ML-r²SCAN gives trigonal Cs$_2$TiW$_3$O$_{12}$ (space group P321) an electronic permittivity by r2SCAN of 4.20.

ML-r²SCAN gives triclinic Ti$_2$VCrGeO$_{10}$ (space group P1) an electronic permittivity of 6.40.